Formula & Space group & System & Functional & Remark & Result \\
\hline
cubic Na$_3$P & Fm$\bar{3}$m & - & ML-r2SCAN+rVV10, quasi-harmonic to first order & - & r²SCAN orientation-averaged coefficient of linear thermal expansion at 300 K 38.6 ppm/K \\
triclinic ScVSi$_6$H$_8$O$_{12}$ & P$\bar{1}$ & - & ML-r2SCAN meta-GGA & - & predicted E$_g$ 1.74 eV \\
PbMgI4 & P2/m & - & ML-r2SCAN+rVV10 & - & E$_{form}$ -0.95 eV/atom \\
monoclinic BaIn$_2$TiSi$_2$N$_{10}$ & P2$_1$/m & - & ML-r2SCAN+U & - & conduction-band effective mass 2.49 m₀ \\
triclinic C$_{16}$H$_{12}$ClTeO$_2$S & P$\bar{1}$ & - & ML-r2SCAN+rVV10 & - & hole effective mass 5.7 m₀ \\
triclinic Hf$_7$ZrTi$_2$Ge$_{14}$O$_{48}$ & P$\bar{1}$ & - & ML-r2SCAN meta-GGA & - & elastic shear modulus 112 GPa \\
orthorhombic MgInGaS$_4$ & Imma & - & ML-HSE06 with spin-orbit coupling where it matters, over all directions & - & conduction-band effective mass 0.209 m₀ \\
tetragonal Nb$_9$AsO$_{25}$ & I$\bar{4}$ & antisite niobium on the arsenic sublattice, in the growth that favours it most & ML-r2SCAN with HSE06 band edges & further charges may be stable & formation energy (E$_F$ = E$_g$/2) 0.73 eV \\
CoZn(TeO3)2 & P21/c & - & ML-r2SCAN meta-GGA & - & conduction-band effective mass 3.4 m₀ \\
a-SiO$_2$/(Yb,Mg)O$_x$/a-HfO$_2$ (Yb:Mg = 75:25 in the interlayer) & - & - & ML-r2SCAN meta-GGA & a learned potential made the glass; this method failed a lab check; the HfO2 is largely crystalline & change in threshold voltage -0.289 V \\
cubic Pb$_{15}$SnAs$_{16}$ & Im$\bar{3}$m & (110) slab & ML-r2SCAN meta-GGA & - & surface formation energy 0.33 J m⁻² \\
rhombohedral RbScTe$_2$ & R$\bar{3}$m & (10$\bar{1}$4) slab, from the bulk band edges & ML-r2SCAN+rVV10 & - & ionization potential (IP) 4.28 eV \\
MgZr2Al2Ga2Pd & P3m1 & - & ML-r2SCAN meta-GGA & - & bulk modulus 106 GPa \\
tetragonal Zr$_2$Ta$_2$Ru & I4/mmm & - & ML-r2SCAN meta-GGA & - & unscreened plasma frequency 4.78 eV \\
PbZrO$_3$(001) [Pbam] covered by Hg$_2$GeSe$_4$(001) [I$\bar{4}$] & - & - & ML-r2SCAN+rVV10 & this method failed a lab check & work of separation W$_{sep}$ 0.73 J m⁻² \\
a-Ti$_{0.96}$O$_{0.04}$ (ρ = 2.376 g/cm³) & - & - & ML-r2SCAN+rVV10 & a learned potential made the glass & formation energy E$_f$ -0.02 eV/atom \\
In0.125Ga0.875Sb/In0.8125Ga0.1875As0.4375Sb0.5625 on In0.5625Al0.4375As(110) & - & - & ML-HSE06 + spin-orbit coupling & this method failed a lab check & electron barrier from In$_{0.125}$Ga$_{0.875}$Sb into In$_{0.8125}$Ga$_{0.1875}$As$_{0.4375}$Sb$_{0.5625}$ -0.36 eV \\
orthorhombic Zn$_2$HfO$_4$ & Pbca & (001) slab & ML-r2SCAN meta-GGA & - & H$_2$O adsorption energy (r2SCAN) -0.93 eV \\
cubic Cd$_3$ZnS$_4$ & P$\bar{4}$3m & lithium replacing cadmium & ML-r2SCAN with HSE06 band edges & further charges may be stable & (-/0) thermodynamic transition level above the valence band edge 0.29 eV \\
BaZr$_x$Sn$_{1-x}$O$_3$ (x = 0.75)/Sr$_x$Pb$_{1-x}$TiO$_3$ (x = 0.5) heterojunction (substrate: SrTiO$_3$(001)) & - & - & an ML model of a dielectric-dependent hybrid + spin-orbit coupling & this method failed a lab check & hole barrier from BaZr$_{0.75}$Sn$_{0.25}$O$_3$ into Sr$_{0.5}$Pb$_{0.5}$TiO$_3$ -1.48 eV \\
trigonal CdI$_2$ & P3m1 & - & ML-r2SCAN and r2SCAN+rVV10 & - & high-frequency relative permittivity 4.86 \\
triclinic CoAs$_2$Te$_2$O$_{10}$ & P$\bar{1}$ & (1$\bar{1}$0) slab, from the bulk band edges & ML-r2SCAN+U & - & ionization potential (IP) 6.76 eV \\
In$_{0.4375}$Al$_{0.5625}$As$_{0.375}$P$_{0.625}$/ZnS$_{0.25}$Se$_{0.5625}$Te$_{0.1875}$ heterojunction (substrate: Ge(110)) & - & - & ML-HSE06 + spin-orbit coupling & this method failed a lab check & hole barrier from In$_{0.4375}$Al$_{0.5625}$As$_{0.375}$P$_{0.625}$ into ZnS$_{0.25}$Se$_{0.5625}$Te$_{0.1875}$ 0.26 eV \\
β-Al$_{0.5}$In$_{0.25}$Ga$_{1.25}$O$_3$/β-(Al$_x$Ga$_{1-x}$)$_2$O$_3$ (x = 0.625) heterojunction (substrate: β-Al$_{0.25}$In$_{0.5}$Ga$_{1.25}$O$_3$($\bar{2}$01)) & - & - & an ML model of a dielectric-dependent hybrid + spin-orbit coupling & this method failed a lab check & electron barrier from β-Al$_{0.5}$In$_{0.25}$Ga$_{1.25}$O$_3$ into β-Al$_{1.25}$Ga$_{0.75}$O$_3$ 0.63 eV \\